ML-r2SCAN gives the (10$\bar{1}$0) surface plane of Er$_{2}$O$_{2}$(SnN$_{2}$) (P$\bar{3}$m1, trigonal) an occupied surface-state level above the bulk VBM of 0.463 eV.
ML-r2SCAN predicts that the (100) surface plane of Hg$_{5}$Zn$_{7}$S$_{12}$ (I$\bar{4}$, tetragonal) has an occupied surface-state level above the bulk VBM of 0.221 eV.
ML-r2SCAN gives the (010) surface plane of KAuTe$_{5}$ (Ibam, orthorhombic) an occupied surface-state level above the bulk VBM of 0.115 eV.
ML-r2SCAN gives the (110) surface plane of Ba$_{2}$SnF$_{8}$ (C2/m, monoclinic) an occupied surface-state level above the bulk VBM of 0.301 eV.
ML-r2SCAN gives the (110) surface of LiPdAlSe4 (Imma) an occupied surface-state level above the bulk VBM of 0.194 eV.
ML-r2SCAN gives the (102) surface plane of ErMgAsO (P4/nmm, tetragonal) an occupied surface-state level above the bulk VBM of 0.492 eV.
ML-r2SCAN predicts that the (11$\bar{2}$) surface plane of BaRuF$_{5}$ (C2/c, monoclinic) has an occupied surface-state level above the bulk VBM of 0.308 eV.
ML-r2SCAN gives the (010) surface plane of La$_{2}$AlN$_{3}$ (C2/c, monoclinic) an occupied surface-state level above the bulk VBM of 0.164 eV.
ML-r2SCAN+U gives the (100) surface plane of orthorhombic perovskite NaCoF$_{3}$ an occupied surface-state level above the bulk VBM of 0.296 eV.
ML-r2SCAN+U gives the (0001) surface plane of Mn$_{4}$B$_{2}$Cr$_{6}$O$_{25}$ (P$\bar{3}$, trigonal) an occupied surface-state level above the bulk VBM of 0.213 eV.
ML-r2SCAN+rVV10 predicts that the (10$\bar{1}$1) surface plane of Ba$_{3}$GdInS$_{6}$ (R$\bar{3}$c, rhombohedral) has an occupied surface-state level above the bulk VBM of 0.81 eV.
ML-r2SCAN+U predicts that the (10$\bar{1}$4) surface plane of ScCrO$_{3}$ (R$\bar{3}$c, rhombohedral) has an occupied surface-state level above the bulk VBM of 0.330 eV.
ML-r2SCAN gives the (111) surface of PbGe(PO4)2 (C2/c) an occupied surface-state level above the bulk VBM of 0.81 eV.
ML-r2SCAN predicts that the (101) surface of Ac2ZrO5 (Pnma) has an occupied surface-state level above the bulk VBM of 0.347 eV.
ML-r2SCAN+U gives the (110) surface plane of trirutile CoSb$_{2}$O$_{6}$ an occupied surface-state level above the bulk VBM of 0.79 eV.
ML-r2SCAN predicts that the (310) surface of PbZr3O8 (I-42m) has an occupied surface-state level above the bulk VBM of 0.385 eV.
ML-r2SCAN predicts that the (01-12) surface of Ba2CrRuO6 (R-3m) has an occupied surface-state level above the bulk VBM of 0.232 eV.
ML-r2SCAN gives the (113) surface plane of BaAgScSeS$_{2}$ (Cmcm, orthorhombic) an occupied surface-state level above the bulk VBM of 0.199 eV.
ML-r2SCAN predicts that the (110) surface plane of SmAgTe$_{2}$ (P2$_{1}$/c, monoclinic) has an occupied surface-state level above the bulk VBM of 0.176 eV.
ML-r2SCAN gives the (0001) surface plane of BaAg$_{2}$NiV$_{2}$O$_{8}$ (P$\bar{3}$, trigonal) an occupied surface-state level above the bulk VBM of 0.146 eV.
ML-r2SCAN+rVV10 gives the (012) surface of Mg(N3)2·6H2O (Fmmm) an occupied surface-state level above the bulk VBM of 0.350 eV.
ML-r2SCAN gives the (100) surface plane of SO$_{3}$ (P2$_{1}$2$_{1}$2$_{1}$, orthorhombic) an occupied surface-state level above the bulk VBM of 0.56 eV.
ML-r2SCAN predicts that the (10$\bar{1}$4) surface plane of Ni$_{3}$GeO$_{8}$ (R$\bar{3}$m, rhombohedral) has an occupied surface-state level above the bulk VBM of 0.57 eV.
ML-r2SCAN predicts that the (001) surface of C9H6N2O3 (P21/c) has an occupied surface-state level above the bulk VBM of 0.157 eV.